Machine-learning estimates, not calculations

{"compound": "Pm-3m CuAu3(110) on Cmcm Sr2Ta2O7(010)", "method": "ML-predicted r²SCAN+rVV10", "remark": "this method failed a lab check: work of separation", "work of separation [J/m^2]": 1.02}
{"compound": "BaSnO₃ (110)/Co₃O₄ (100) interface", "method": "ML-predicted r²SCAN+rVV10", "work of separation [J/m^2]": 1.8}
{"compound": "Au (100)/Na (100) interface", "method": "ML-predicted r²SCAN+rVV10", "work of separation [J/m^2]": 1.71}
{"compound": "Pnma Ru2Si(100) on Pmmn TaNi3(001)", "method": "ML-predicted r²SCAN+rVV10", "work of separation [J/m^2]": 4.91}
{"compound": "Pm-3m RuAl(110) on Fm-3m K2Pt(110)", "method": "ML-predicted r²SCAN+rVV10", "remark": "this method failed a lab check: work of separation", "work of separation [J/m^2]": 1.68}
{"compound": "V₃S (100)/TiS₃ (101̄) interface", "method": "ML-predicted r²SCAN+rVV10", "remark": "this method failed a lab check: work of separation", "work of separation [J/m^2]": 2.8}
{"compound": "R-3m PdCoO2(01-12) on Cmc21 Ag2GeS3(110)", "method": "ML-predicted r²SCAN+rVV10", "remark": "this method failed a lab check: work of separation", "work of separation [J/m^2]": 1.12}
{"compound": "Fm-3m SrCl2(110) on Im-3 IrAs3(110)", "method": "ML-predicted r²SCAN+rVV10", "work of separation [J/m^2]": 0.62}
{"compound": "Pnma SnS(100) on R-3m RbTbS2(10-14)", "method": "ML-predicted r²SCAN+rVV10", "work of separation [J/m^2]": 0.5}
{"compound": "NbP (001)/NbGa₃ (112) interface", "method": "ML-predicted r²SCAN+rVV10", "work of separation [J/m^2]": 4.09}
{"compound": "YGe (111)/TiAl₃ (101) interface", "method": "ML-predicted r²SCAN+rVV10", "work of separation [J/m^2]": 2.31}
{"compound": "Pnma ThS2(100) on I4/mcm SrS2(112)", "method": "ML-predicted r²SCAN+rVV10", "work of separation [J/m^2]": 0.51}
{"compound": "CaO (100)/KI (100) interface", "method": "ML-predicted r²SCAN+rVV10", "work of separation [J/m^2]": 0.28}
{"compound": "P63/mmc Hf(0001) on Pna21 CdP2(100)", "method": "ML-predicted r²SCAN+rVV10", "remark": "this method failed a lab check: work of separation", "work of separation [J/m^2]": 2.19}
{"compound": "Nb₃Si (100)/Fe₂B (101) interface", "method": "ML-predicted r²SCAN+rVV10", "work of separation [J/m^2]": 4.24}
{"compound": "Zr (101̄0)/Ba₂PCl (0001) interface", "method": "ML-predicted r²SCAN+rVV10", "remark": "this method failed a lab check: work of separation", "work of separation [J/m^2]": 0.9}
{"compound": "Pd₃B (001)/La₂Hf₂O₇ (110) interface", "method": "ML-predicted r²SCAN+rVV10", "remark": "this method failed a lab check: work of separation", "work of separation [J/m^2]": 1.11}
{"compound": "P6/mmm ScB2(11-20) on R-3c LaCuO3(01-12)", "method": "ML-predicted r²SCAN+rVV10", "work of separation [J/m^2]": 6.47}
{"compound": "Cmc21 MoP2(010) on Cmcm LaRh(010)", "method": "ML-predicted r²SCAN+rVV10", "work of separation [J/m^2]": 2.37}
{"compound": "MgGeAs₂ (001)/ZnTe (100) interface", "method": "ML-predicted r²SCAN+rVV10", "work of separation [J/m^2]": 1.37}
{"compound": "Au (100)/BaPbO₃ (121) interface", "method": "ML-predicted r²SCAN+rVV10", "remark": "this method failed a lab check: work of separation", "work of separation [J/m^2]": 1.32}
{"compound": "R-3m KLuS2(0001) on Pmn21 Cu2HgSiSe4(010)", "method": "ML-predicted r²SCAN+rVV10", "work of separation [J/m^2]": 0.38}
{"compound": "P42/mnm CoGa3(100) on Pnma TiB(001)", "method": "ML-predicted r²SCAN+rVV10", "work of separation [J/m^2]": 3.95}
{"compound": "TiB (101)/Pr₂O₂Se (011̄1) interface", "method": "ML-predicted r²SCAN+rVV10", "remark": "this method failed a lab check: work of separation", "work of separation [J/m^2]": 2.07}